Estimated by a model fitted to DFT

With ML-estimated HSE06, we obtain for a complex of boron at a silicon site and a S_Si substitution in diamond cubic Si [Fd-3m] (remark: shallow levels aren't counted) a ε(+1/0) above the valence band maximum of 0.84 eV.
Calculations on a complex of Nb substituting for Hf and a Li_i interstitial in baddeleyite-type HfO2 with ML-estimated HSE06 (remark: shallow levels aren't counted) yield a transition level above valence band (0/-1) of 5.6 eV.